PbF2(110) (Fm-3m) grown on ZnAl2S4(110) (Fd-3m) by ML-r2SCAN+rVV10 with HSE06 band edges => conduction offset (film less substrate) 0.69 eV
I4/mmm Sr2ZnN2(001) on P21 Te2O5(10-1) by ML-r2SCAN+rVV10 with HSE06 band edges => conduction offset (film less substrate) 0.58 eV
CuInTe2(110) (I-42d) grown on Sb2Te3(0001) (R-3m) by ML-r2SCAN+rVV10 with HSE06 band edges => conduction offset (film less substrate) 0.76 eV
I-42d CuPN2(101) on P3121 BaZnO2(10-10) by ML-r2SCAN+rVV10 with HSE06 band edges => conduction offset (film less substrate) 0.16 eV
CaSe(100) (Fm-3m) grown on NbRuSb(110) (F-43m), fit 2 by ML-r2SCAN+rVV10 with HSE06 band edges => conduction offset (film less substrate) 0.22 eV
HfSe3(001) (P21/m) grown on ZnAl2S4(100) (Fd-3m) by ML-r2SCAN+rVV10 with HSE06 band edges => conduction offset (film less substrate) -0.89 eV
TiO2(112) (I41/amd) grown on BaSnO3(110) (Pm-3m), fit 4 by ML-r2SCAN+rVV10 with HSE06 band edges => conduction offset (film less substrate) 1.04 eV
P-3m1 SnSe2(0001) on Fd-3m Si(100) by ML-r2SCAN+rVV10 with HSE06 band edges => conduction offset (film less substrate) -0.11 eV